Estimated by a model fitted to DFT

ML-estimated HSE06 run on monoclinic HfO2, nearest-neighbor pair of a Cu interstitial and interstitial Be finished: equilibrium binding energy at the conduction band's bottom = 0.38 eV